Predictions of a model fitted to DFT for materials that may not exist

We ran ML-r²SCAN+rVV10 and r²SCAN on Rb4Ga2CdCl12 (R-3m) and found that its intensity of the strongest IR band is 793 km/mol.
We ran ML-r²SCAN+U shifted to the HSE06 gap on WBaMg₂O₆ (P2₁/c) and found that its birefringence Δn at long wavelengths is 0.034.
When CoSrLi₂O₄ (I4̄2m) is calculated with ML-r²SCAN+U and HSE06, the largest ωLO among the polar modes is 742 cm^-1.
We ran ML-r²SCAN+U on TaCrBi2F12 (P321) and found that its second-order elastic constant C44 is 25.1 GPa.